{"compound": "Ti8Re3B8C", "space_group": "P4/mbm", "method": "ML-r²SCAN", "crystal density [g cm⁻³]": 8.01}